Rough figures, taken from calculations and perturbed at random

We ran approximate HSE06 on a complex of a V_Hf vacancy and a H_i interstitial in polar orthorhombic HfO2 in Pca21 (remark: v_Hf–H_i(-5) may not be converged; v_Hf(-4) may not be converged; v_Hf can rearrange into a lower defect) and found that its association energy for v_Hf(-4) + H_i(-1) → v_Hf–H_i(-5) is 0.54 eV.